Estimated by a model fitted to DFT

1. hexagonal LiPd(0001)/monoclinic Nb2Se3(10-1) interface: ML-predicted r²SCAN+rVV10 work of separation per unit area 1.74 J/m^2
2. tetragonal Hf3Si2(100)/trigonal lanthanum oxyselenide (01-11) interface: ML-predicted r²SCAN+rVV10 (remark: this method failed a lab check: work of separation) work of separation per unit area 1.47 J/m^2
3. rutile iridium oxide (100)/hexagonal zirconium diboride (0001) interface: ML-predicted r²SCAN+rVV10 work of separation per unit area 6.1 J/m^2
4. cadmium(0001) deposited on titanium disilicide (010) (C49 type): ML-predicted r²SCAN+rVV10 (remark: this method has passed no lab check, and failed one on pairs that react) interface separation energy 1.46 J/m^2
5. tetragonal CoGa3(001)/pyrite-type palladium diarsenide (100) interface: ML-predicted r²SCAN+rVV10 work of separation per unit area 2.4 J/m^2
6. R-3m KDyS2(0001) on I4/mmm RbAgO(110): ML-predicted r²SCAN+rVV10 work of separation per unit area 0.39 J/m^2
7. pyrite-type platinum diarsenide (100)/cubic zinc gallate (100) interface: ML-predicted r²SCAN+rVV10 work of separation per unit area 1.65 J/m^2
8. copper(111) deposited on tungsten carbide-type molybdenum monocarbide (10−11): ML-predicted r²SCAN+rVV10 (remark: this method has passed no lab check, and failed one on pairs that react) interface separation energy 3.14 J/m^2
9. orthorhombic Pd3S(001)/trigonal CaMg2Sb2(10-11) interface: ML-predicted r²SCAN+rVV10 (remark: this method failed a lab check: work of separation) work of separation per unit area 1.95 J/m^2
10. orthorhombic BaPdS2(010)/tetragonal barium molybdate (101) interface: ML-predicted r²SCAN+rVV10 work of separation per unit area 0.91 J/m^2
11. R-3 ZnTiO3(10-14) on Pnma YAlO3(100): ML-predicted r²SCAN+rVV10 work of separation per unit area 2.32 J/m^2
12. Ca(001) on NiGe(111) (MnP structure): ML-predicted r²SCAN+rVV10 (remark: this method has passed no lab check, and failed one on pairs that react) interface separation energy 2.19 J/m^2
13. rhombohedral Pt3Te4(0001)/trigonal actinium oxide (01-11) interface: ML-predicted r²SCAN+rVV10 (remark: this method failed a lab check: work of separation) work of separation per unit area 1 J/m^2
14. copper(001) deposited on anti-rutile-type dititanium nitride (101): ML-predicted r²SCAN+rVV10 (remark: this method has passed no lab check, and failed one on pairs that react) interface separation energy 2.82 J/m^2
15. NaTl-type LiGa(111)/cubic HoTl(110) interface: ML-predicted r²SCAN+rVV10 work of separation per unit area 1.37 J/m^2
16. cubic barium sulfide (100)/cubic lithium chloride (100) interface: ML-predicted r²SCAN+rVV10 work of separation per unit area 0.35 J/m^2
17. CoAl(110) on HfSi2(111) (C49 structure): ML-predicted r²SCAN+rVV10 (remark: this method has passed no lab check, and failed one on pairs that react) interface separation energy 3.18 J/m^2
18. cubic nickel monoaluminide (110)/hexagonal niobium nitride (10-10) interface: ML-predicted r²SCAN+rVV10 work of separation per unit area 2.16 J/m^2
19. orthorhombic titanium monosilicide (210)/rock-salt indium monotelluride (100) interface: ML-predicted r²SCAN+rVV10 work of separation per unit area 1 J/m^2
20. Pm-3m AuZn(100) on I-42d SiO2(001): ML-predicted r²SCAN+rVV10 (remark: this method failed a lab check: work of separation) work of separation per unit area 1.8 J/m^2
21. tetragonal dinickel boride (110)/hexagonal zirconium diboride (0001) interface: ML-predicted r²SCAN+rVV10 work of separation per unit area 5.27 J/m^2
22. P4/nmm BiOI(001) on P63/m Si3N4(10-10): ML-predicted r²SCAN+rVV10 work of separation per unit area 0.44 J/m^2
23. silver(111) deposited on alumina(01−12) (corundum type): ML-predicted r²SCAN+rVV10 (remark: this method failed a lab check: a work of adhesion's change between two substrates) interface separation energy 0.82 J/m^2
24. antiperovskite Ti3InN(100)/tetragonal cadmium tin phosphide (110) interface: ML-predicted r²SCAN+rVV10 (remark: this method failed a lab check: work of separation) work of separation per unit area 2.63 J/m^2
25. orthorhombic trinickel boride (001)/delafossite PtCoO2(0001) interface: ML-predicted r²SCAN+rVV10 work of separation per unit area 5.63 J/m^2
26. hexagonal BaAg5(11-21)/monoclinic tantalum oxynitride (100) interface: ML-predicted r²SCAN+rVV10 (remark: this method failed a lab check: work of separation) work of separation per unit area 1.13 J/m^2
27. tetragonal Bi2OS2(001)/tetragonal barium tungstate (001) interface: ML-predicted r²SCAN+rVV10 work of separation per unit area 0.6 J/m^2
28. P63/mcm Sc5Si3(10-10) on P-62m CaP(10-10): ML-predicted r²SCAN+rVV10 (remark: this method failed a lab check: work of separation) work of separation per unit area 2.39 J/m^2
29. hexagonal Nb3Se4(10-10)/cubic germanium(111) interface: ML-predicted r²SCAN+rVV10 (remark: this method failed a lab check: work of separation) work of separation per unit area 1.36 J/m^2
30. cubic lanthanum hexaboride (111)/α-Ti2Se(010) interface: ML-predicted r²SCAN+rVV10 work of separation per unit area 2.11 J/m^2
31. Cmc21 BaZnF4(010) on I4/mcm TlInTe2(110): ML-predicted r²SCAN+rVV10 work of separation per unit area 0.39 J/m^2
32. hexagonal LaGa2(10-12)/β-BeO2H2(011) interface: ML-predicted r²SCAN+rVV10 (remark: this method failed a lab check: work of separation) work of separation per unit area 0.94 J/m^2